These calculated values have been blurred a little, so none is exact

We ran approximate HSE06 on the complex formed by an oxygen-site vacancy and an oxygen-site vacancy (VO–VO) in HfZrO₄ (space group Pc) (ordered alloy phase) and found that its binding energy (positive if they attract) (v_O(0) + v_O(0) → v_O–v_O(0)) is 0.35 eV.
When the complex formed by gallium-site boron and gallium-site cadmium (BGa–CdGa) in GaN is calculated with approximate HSE06, the binding energy (positive if they attract) (B_Ga(0) + Cd_Ga(-1) → B_Ga–Cd_Ga(-1)) is 0.1 eV.
When interstitial H next to interstitial O in HfO2 (space group Pca21) is calculated with approximate HSE06, the binding energy (positive if they attract) (H_i(+1) + O_i(0) → H_i–O_i(+1)) is 0.4 eV.
When the complex formed by silicon-site phosphorus and carbon-site sulfur (PSi–SC) in 4H-SiC is calculated with approximate HSE06, the binding energy (positive if they attract) (Fermi level at mid-gap) is -0.8 eV.
We ran approximate HSE06 on the complex formed by aluminum-site boron and aluminum-site magnesium (BAl–MgAl) in AlN and found that its binding energy (positive if they attract) (Fermi level at the conduction band's bottom) is 0.09 eV.
When F on O's site next to Zr on In's site in bixbyite In2O3 (space group Ia-3) is calculated with approximate HSE06, the binding energy (positive if they attract) (Fermi level at the conduction band's bottom) is -0.69 eV.
We ran approximate HSE06 on Bi on Si's site next to Te on Si's site in diamond cubic Si (space group Fd-3m) and found that its binding energy (positive if they attract) (between neutral defects) is 0.85 eV.
We ran approximate HSE06 on the complex formed by zirconium-site calcium and zirconium-site gallium (CaZr–GaZr) in monoclinic ZrO₂ (space group P2₁/c) (remark: the host may rearrange around Ca_Zr–Ga_Zr(-1); the host may rearrange around Ca_Zr(0)) and found that its binding energy (positive if they attract) (Ca_Zr(0) + Ga_Zr(-1) → Ca_Zr–Ga_Zr(-1)) is 1.07 eV.